Formula  Space group  Functional  Result
GaLaPd  Pnma, No. 62  ML-r2SCAN meta-GGA  electron-phonon resistivity at 300 K 85 uOhm cm
BeN₂Si  P-4m2, No. 115  ML-r2SCAN meta-GGA  estimated E_g 4.02 eV